A fitted model's guesses for real and hypothetical materials

When Au$_{8}$Ag$_{2}$Si in #44 is calculated with ML-r2SCAN meta-GGA, the C33 is 161 GPa. When Y6Ho4Al20Cr2Fe5Ir3 in Pmn21 is calculated with ML-r2SCAN meta-GGA, the bulk modulus is 97 GPa.